Output of a DFT surrogate for known or invented materials

monoclinic Cu2TiZrF12 (space group C2/m, No. 12) | ML-DFT-r2SCAN | ion-clamped dielectric constant: 2.65